Machine-learning estimates, not calculations

estimated DFT-r2SCAN run on ZrO2 (zirconia) (P42/nmc, tetragonal), Ru_{i} migration, tetragonal, q = 0 finished: migration barrier = 1.8 eV
ML-estimated DFT-HSE06 run on 4H-SiC (P63mc), Ge on Si's site next to interstitial Mn (remark: shallow levels aren't counted) finished: (0/+1) thermodynamic transition level above the valence band edge = 2.04 eV
ML-predicted DFT-HSE06 run on monoclinic hafnium oxide (P21/c, monoclinic), zirconium–chromium defect pair (Zr_{Hf}–Cr_{i}) finished: pairing energy for Fermi level at the host's own trapped hole's level (positive means attraction) = 0.09 eV
ML-DFT-HSE06 run on GaN (gallium nitride), chlorine–iron defect pair (Cl_{N}–Fe_{i}) finished: pairing energy for Cl_{N}[0] + Fe_{i}[0] ⇌ (Cl_{N}–Fe_{i})[0] (positive means attraction) = 0.3 eV
ML-predicted DFT-HSE06 run on alpha-alumina (R-3c, rhombohedral), calcium–antimony defect pair (Ca_{Al}–Sb_{Al}) (remark: shallow levels aren't counted) finished: (-3/-1) thermodynamic transition level below the conduction band edge = 0.84 eV